Machine-learning estimates, not calculations

Task: estimate the estimated r²SCAN+rVV10 result for Na$_{2}$O(111) with a Re(0001) overlayer (remark: this method failed a lab check: a work of adhesion's change between two substrates).
Answer: interface separation energy 0.56 J m-2

Q: What does estimated r²SCAN+rVV10 give for I4/mmm TiAl3(112) on C2/m Pt3Si(10-1)?
A: The work of separation per unit area is 3.62 J m-2.

Q: What does estimated r²SCAN+rVV10 give for P-421c Pd4Se(100) on I4/mmm Y2BiO2(001)?
A: The work of separation per unit area is 3.43 J m-2.

Task: estimate the estimated r²SCAN+rVV10 result for MgCu2-type ZrW$_{2}$(110) on hexagonal NbB$_{2}$(10$\bar{1}$1).
Answer: work of separation per unit area 4.5 J m-2